Surrogate-model predictions

ML-r2SCAN+rVV10 run on P63/mmc LiO(10-12) on P-3m1 SrMg2N2(0001) finished: work of separation = 1.54 J/m²
ML-r2SCAN+rVV10 run on RbHoS2(0001) (R-3m) with a RbLuS2(0001) (R-3m) overlayer finished: work of separation = 1.26 J/m²
ML-r2SCAN+rVV10 run on RuS2(100) (Pa-3) with a Cu2ZnSnS4(001) (I-4) overlayer finished: work of separation = 1.21 J/m²
ML-r2SCAN+rVV10 run on Ti2N(110) (anti-rutile type) covered by Al3Sc(111) (remark: this method has passed no lab check, and failed one on pairs that react) finished: work of separation = 2.96 J/m²
ML-r2SCAN+rVV10 run on NbSi2(11−21) (C40 type) covered by Li(110) (remark: this method has passed no lab check, and failed one on pairs that react) finished: work of separation = 2.16 J/m²
ML-r2SCAN+rVV10 run on Co2MnSi(111) (Fm-3m) with a TiRe(111) (Pm-3m) overlayer finished: work of separation = 4.88 J/m²
ML-r2SCAN+rVV10 run on Ho2O2Se(0001) (P-3m1) with a CuScO2(10-10) (P6_3/mmc) overlayer finished: work of separation = 1.16 J/m²
ML-r2SCAN+rVV10 run on SnF3(111) (Fm-3m) with a Ti2AlN(0001) (P6_3/mmc) overlayer (remark: this method failed a lab check: work of separation) finished: work of separation = 2.91 J/m²
ML-r2SCAN+rVV10 run on Fm-3m Co2MnSi(110) on Fm-3m PtIn2(111) finished: work of separation = 2.2 J/m²
ML-r2SCAN+rVV10 run on Ti2InN(0001) (P6_3/mmc) with a PdGe(111) (Pnma) overlayer finished: work of separation = 4.01 J/m²
ML-r2SCAN+rVV10 run on Pm-3m Ni3Si(110) on Pm-3m YZn(110) finished: work of separation = 4.43 J/m²
ML-r2SCAN+rVV10 run on TaNi2(110) (I4/mmm) with a TiSi2(111) (Fddd) overlayer finished: work of separation = 3.84 J/m²
ML-r2SCAN+rVV10 run on Pnnm RuSb2(110) on P42/nmc ZrO2(100) finished: work of separation = 0.68 J/m²
ML-r2SCAN+rVV10 run on R-3m As(0001) on P6/mmm MgB2(10-11) finished: work of separation = 0.99 J/m²
ML-r2SCAN+rVV10 run on WN(10-10) (P-6m2) with a Nb5N6(10-10) (P6_3/mcm) overlayer finished: work of separation = 2.63 J/m²
ML-r2SCAN+rVV10 run on I41/amd Sn(100) on P42/mnm CoGa3(111) finished: work of separation = 1.42 J/m²